ML estimates for known or invented materials (not simulated directly):

ML-r2SCAN predicts that BaRhGa4 (space group Pmma) has an ε2^inter(2 eV) of 21.